{"formula": "bilayer PdP2", "xc": "ML-r2SCAN+rVV10", "remark": "this method failed a lab check", "work of separation [J/m2]": 0.432}
{"formula": "bilayer CdBr(OH)", "xc": "ML-r2SCAN+rVV10", "remark": "this method failed a lab check", "work of separation [J/m2]": 0.279}
{"formula": "bilayer HfPdTe", "xc": "ML-r2SCAN+rVV10", "remark": "this method failed a lab check", "work of separation [J/m2]": 0.402}
{"formula": "bilayer GaGeTe", "xc": "ML-r2SCAN+rVV10", "remark": "this method failed a lab check", "work of separation [J/m2]": 0.251}
{"formula": "bilayer MnBi2Se4", "xc": "ML-r2SCAN+rVV10", "remark": "this method failed a lab check", "work of separation [J/m2]": 0.296}
{"formula": "bilayer YCuP2Se6", "xc": "ML-r2SCAN+rVV10", "remark": "this method failed a lab check", "work of separation [J/m2]": 0.257}
{"formula": "bilayer VPS4", "xc": "ML-r2SCAN+rVV10", "remark": "this method failed a lab check", "work of separation [J/m2]": 0.246}
{"formula": "bilayer Ta2PtS6", "xc": "ML-r2SCAN+rVV10", "remark": "this method failed a lab check", "work of separation [J/m2]": 0.342}
{"formula": "bilayer CuPdP2I6", "xc": "ML-r2SCAN+rVV10", "remark": "this method failed a lab check", "work of separation [J/m2]": 0.240}
{"formula": "bilayer CuI2", "xc": "ML-r2SCAN+rVV10", "remark": "this method failed a lab check", "work of separation [J/m2]": 0.241}
{"formula": "bilayer WCu2Se4", "xc": "ML-r2SCAN+rVV10", "remark": "this method failed a lab check", "work of separation [J/m2]": 0.311}
{"formula": "bilayer SrBi2O4", "xc": "ML-r2SCAN+rVV10", "remark": "this method failed a lab check", "work of separation [J/m2]": 0.353}